# Surrogate-model predictions for possibly hypothetical materials

We ran ML-DFT-HSE06 on orthorhombic ZrSrB2Te3O3 (space group Cmc21) and found that its electronic part of the relative permittivity (εel) is 5.72. When Se on I's site in AcI3 (space group P63/m) is calculated with ML-r2SCAN+rVV10 with HSE06 band edges (remark: further charges may be stable), the (0/-) thermodynamic transition level above the valence band edge is 1.18 eV. When glassy Ti38Al35C27 (mass density 2.035 g cm⁻³) is calculated with ML-DFT-r2SCAN (remark: a learned potential made the glass), the static dielectric constant ε0 is 15.7. We ran ML-r2SCAN+rVV10 with HSE06 band edges on cubic BaSe(100) grown on orthorhombic CaZrO3(100) and found that its valence band offset Ev(BaSe) − Ev(CaZrO3) is 1.98 eV. We ran ML-r2SCAN+U on rhombohedral P3W2S6O6 (space group R-3) and found that its electron effective mass m* is 7.5 m₀. We ran ML-DFT-r2SCAN on AlN(10-10) contacted by BeCu and found that its interface energy E_int is 2.05 J/m2. When orthorhombic Hf2LiN3 (space group Immm) is calculated with ML-r2SCAN, quasi-harmonic to first order, the αV/3 at 300 K (r2SCAN) is 9.3 10⁻⁶/K. We ran ML-DFT-HSE06 on PtBiAs (space group Pbca) and found that its predicted VBM–CBM gap is 0.00 eV. We ran ML-DFT-r2SCAN on the (10-10) surface of trigonal Zn4Pt15Pd (space group P3m1) and found that its work function is 5.21 eV. We ran ML-DFT-r2SCAN on tetragonal Ca5GeP2 (space group P-4) (remark: without LO-TO splitting) and found that its top zone-centre optical mode is 283 cm⁻¹. When KRb2In12Sn3Te18 (space group P2/m) is calculated with ML-r2SCAN+rVV10, the ΔHf is -0.52 eV/atom. When triclinic Cd3HgMg8S12 (space group P1) is calculated with ML-DFT-HSE06, the predicted VBM–CBM gap is 3.18 eV. When the (100) surface of tetragonal Zr2SbGa2 (space group P4/mbm) is calculated with ML-DFT-r2SCAN, the work function is 4.17 eV. When trigonal W2InMg6Ca8Sr (space group P312) is calculated with ML-DFT-r2SCAN, the G is 15.9 GPa. When orthorhombic MgAgV2 (space group Pmc21) is calculated with ML-DFT-r2SCAN, the predicted VBM–CBM gap is 0.00 eV. When cubic Ca5As2Ir2O12 (space group Pn-3) is calculated with ML-DFT-r2SCAN, the incompressibility is 116 GPa.